Estimated by a model fitted to DFT

compound; functional; remark; work of separation [J/m^2]
PbZrO3(001) (Pbam)/Ba2CaWO6(001) (I4/m) junction; ML-predicted r2SCAN+rVV10; -; 2.72
Tm(0001) (P63/mmc)/TiO2(101) (P42/mnm) junction; ML-predicted r2SCAN+rVV10; this method failed a lab check: work of separation; 3.27
RuAl(110) on top of Ti-terminated Ti2SnC(0001) (211 MAX structure); ML-predicted r2SCAN+rVV10; this method has passed no lab check, and failed one on pairs that react; 4.88
Cr(110) (Im-3m)/Ag(100) (Fm-3m) junction; ML-predicted r2SCAN+rVV10; -; 2.85
Cu3Au(110) (Pm-3m)/RbSmO2(0001) (R-3m) junction; ML-predicted r2SCAN+rVV10; this method failed a lab check: work of separation; 0.47
ZrRu(100) (Pm-3m)/RbAlF4(111) (P4/mbm) junction; ML-predicted r2SCAN+rVV10; this method failed a lab check: work of separation; 1.11
Tb2O2Te(103) (I4/mmm)/InGaAs2(100) (P-4m2) [zincblende (110)] junction; ML-predicted r2SCAN+rVV10; -; 0.64
P63/mmc Tc(10-10) on Fm-3m NbN(100); ML-predicted r2SCAN+rVV10; -; 3.34
RuAl(110) (Pm-3m)/Pt(110) (Fm-3m) junction; ML-predicted r2SCAN+rVV10; -; 4.3
Pb(100) (Fm-3m)/AgLaOS(001) (P4/nmm) junction; ML-predicted r2SCAN+rVV10; this method failed a lab check: work of separation; 1.17
Nb4AlC3(0001) (P63/mmc)/MgSiAs2(110) (I-42d) junction; ML-predicted r2SCAN+rVV10; this method failed a lab check: work of separation; 2.77
Pd2Ge(11-21) (P-62m)/MoO2(10-1) (P21/c) junction; ML-predicted r2SCAN+rVV10; -; 1.21
TaC(100) (Fm-3m)/InTaO4(010) (P2/c) junction; ML-predicted r2SCAN+rVV10; this method failed a lab check: work of separation; 1.4
LiNbO2(0001) (P63/mmc)/AuBr(001) (P42/ncm) junction; ML-predicted r2SCAN+rVV10; -; 0.65
TaAs(103) (I41md)/Ir(110) (Fm-3m) junction; ML-predicted r2SCAN+rVV10; -; 3.89
Hf2Ge(101) (I4/mcm)/Os(10-11) (P63/mmc) junction; ML-predicted r2SCAN+rVV10; -; 4.92
TmOI(001) (P4/nmm)/Gd3NbO7(010) (Cmcm) junction; ML-predicted r2SCAN+rVV10; -; 0.43
Cu3Au(111) on top of Ta2O5(110) (B-type pentoxide structure); ML-predicted r2SCAN+rVV10; this method failed a lab check: a work of adhesion's change between two substrates; 1
TaC(100) (Fm-3m)/BaCl2(100) (Pnma) junction; ML-predicted r2SCAN+rVV10; this method failed a lab check: work of separation; 0.56
Pd3S(111) (Cmcm)/TiAl(001) (P4/mmm) junction; ML-predicted r2SCAN+rVV10; -; 4.59
Ti5Se4(110) (I4/m)/PtS(101) (P42/mmc) junction; ML-predicted r2SCAN+rVV10; this method failed a lab check: work of separation; 1.47
NbSi2(10-10) (P6222)/WSi2(001) (I4/mmm) junction; ML-predicted r2SCAN+rVV10; -; 3.4
La2GeI2(0001) (R-3m)/CeO2(111) (Fm-3m) junction; ML-predicted r2SCAN+rVV10; -; 0.25
I4/mmm WSi2(001) on Fm-3m HgPo(110); ML-predicted r2SCAN+rVV10; -; 1.64
CsPbCl3(110) (Pm-3m)/Gd3BiO3(100) (C2/m) junction; ML-predicted r2SCAN+rVV10; -; 0.55
Pnma NdScO3(100) on Pnma SrHfO3(001); ML-predicted r2SCAN+rVV10; -; 3.05
La2Pd2O5(110) (P42/m)/AlP(110) (F-43m) junction; ML-predicted r2SCAN+rVV10; -; 1.26
LaRh2(111) (Fd-3m)/LaCrO3(110) (Pnma) junction; ML-predicted r2SCAN+rVV10; this method failed a lab check: work of separation; 2.44
YGe(010) (Cmcm)/Ta2C(01-11) (P-3m1) junction; ML-predicted r2SCAN+rVV10; -; 3.11
4H SiC(0001)B/NaRhO2(0001) (R-3m) junction; ML-predicted r2SCAN+rVV10; -; 1.85
Fe(110) on top of MoO2(−101) (tugarinovite structure); ML-predicted r2SCAN+rVV10; this method has passed no lab check, and failed one on pairs that react; 2.3
V3Sn(100) (Pm-3n)/BaAgSb(10-10) (P63/mmc) junction; ML-predicted r2SCAN+rVV10; this method failed a lab check: work of separation; 1.45